Calculated results with some random noise added

| Compound | Case | Theory | Result |
|---|---|---|---|
| β-Si$_{3}$N$_{4}$ | Mg$_{\mathrm{Si}}$–Al$_{\mathrm{Si}}$ | approximate HSE | (2-/3-) CTL below the CBM 3.47 eV |
| GaN | Be$_{\mathrm{Ga}}$–Al$_{\mathrm{Ga}}$ | approximate HSE | (0/-) CTL below the CBM 3.49 eV |
| AlN | V$_{\mathrm{N}}$–V$_{\mathrm{Al}}$ | approximate HSE | (-/2-) CTL below the CBM 2.87 eV |
| sinoite (Si$_{2}$N$_{2}$O) | V$_{\mathrm{N}}$–O$_{\mathrm{N}}$ | approximate HSE | (0/-) CTL below the CBM 1.76 eV |